ML-r2SCAN+rVV10 gives Zn(0001)/Ca-terminated CaZrO3(010) (orthorhombic perovskite type) (remark: this method failed a lab check) a reversible work per unit area to separate the interface into two free surfaces of 0.85 J/m².